# Machine-learning estimates for real and hypothetical materials

Compound  Symmetry  Case  Method  Remark  Result
CaSrF4  I41/amd, #141  -  ML-DFT-r2SCAN  -  largest ω_LO among the polar modes 441 1/cm
Cs2TiS3O12  R-3m  -  ML-DFT-r2SCAN  -  magnetic moment 0.000 μB/atom
Ag8Ir8O27  Pm, #6  -  ML-DFT-r2SCAN  -  ħω of the lowest plasmon 11.2 eV
YOBr  R-3m  -  ML-r2SCAN+rVV10 shifted to the HSE06 gap  -  long-wavelength limit of the optical refractive index n_∞ 1.94
LaAg12  P3121, #152  -  ML-DFT-r2SCAN  -  ε″(633 nm) 10.7
KDyTe2  R-3m, #166  -  ML-r2SCAN and r2SCAN+rVV10  -  normal-incidence reflectance below the band gap 0.175
film of rhombohedral InSe(0001) on orthorhombic SrSnO3(010)  -  -  ML-r2SCAN+rVV10  -  potential step due to the interface dipole -0.39 eV
GaAl3Te6  P-1  N on Te's site  ML-r2SCAN with HSE06 band edges  further charges may be stable  (0/-) CTL below the CBM 1.56 eV
MgSr4S5  P3m1  -  ML-DFT-r2SCAN  -  maximum thin-film energy harvesting figure of merit 1.13 GPa
CsFeBP3O11  Pnma, #62  -  ML-r2SCAN+U shifted to the HSE06 gap  -  c-axis refractive index at 589 nm 1.67
InPO4  Cmcm, no. 63  substitutional Tb on the In site, at the defect's most favorable μ limit  ML-r2SCAN with HSE06 band edges  further charges may be stable  formation energy in the +1 charge state with the Fermi level at the valence band maximum -0.07 eV
In2AgAl2  P4/mbm, #127  -  ML-DFT-r2SCAN  -  B 61 GPa
B3ScN  Pm-3m, #221  -  ML-DFT-r2SCAN  -  elastic tensor component C12 106 GPa
Cs2HLuN2  Ibam  -  ML-r2SCAN+rVV10  -  hole effective mass along c 1.29 m0
film of α-BaCu2S2(001) on orthorhombic Sc2Te3(001)  -  -  ML-r2SCAN+rVV10  -  potential step due to the interface dipole -0.10 eV
CaSc4Pt5  P4/mmm  -  ML-DFT-r2SCAN  -  predicted band gap including spin-orbit coupling 0.00 eV